Y6In2Ga5As3Se15 (Pmm2), Se on Ga's site / ML-r²SCAN with HSE06 band edges (remark: further charges may be stable) / (0/−1) acceptor level above the valence band 0.5 eV
orthorhombic YAlO3(001) with a cubic Mo(100) overlayer / ML-r²SCAN+rVV10 with HSE06 band edges (remark: this method failed a lab check) / φ_Bn 3.1 eV
Zn3Ba2S5 (P21, #4), (10-1) surface plane / ML-r2SCAN / ionisation energy 4.9 eV
TmAgO2 (P-421m), at 300 K / ML-r²SCAN+rVV10 / k_L (no isotope scattering) 5 W/m-K
PbHfO3–Bi0.5Y0.5ScO3 heterointerface (substrate: BaSnO3(001)) / an ML model of a dielectric-dependent hybrid + SOC (remark: this method failed a lab check) / ΔE_c (Y0.5Bi0.5ScO3 relative to PbHfO3) 0.7 eV
Sn2Te3 (R-3m) / ML-r2SCAN / predicted E_gap 0.0 eV
CaV2O(PO4)2 (P4/mmm, #123), (001) surface plane, from the bulk band edges / ML-r²SCAN+U / ionisation energy 4.5 eV
GdGaF6 (R-3, #148), (21-34) surface plane / ML-r²SCAN+D4 / ionisation energy 9.4 eV
Ba4P2O (Fd-3m), P and O on each other's sites, charge: 0 / ML-r²SCAN+rVV10 / ΔE for site exchange of a nearby atom pair 2.8 eV
BaSe2 (C2/c), (20-1) surface, from the bulk band edges / ML-r²SCAN+rVV10 / ionisation energy 4.6 eV
amorphous C71Y29 oxide / ML-r²SCAN with HSE06's shift (remark: a learned potential made the glass; this method failed a lab check) / predicted optical gap E_opt from Tauc extrapolation 6.2 eV
Sr2Pd6ZnPt (C2/m, #12) / ML-r2SCAN / predicted E_gap 0.0 eV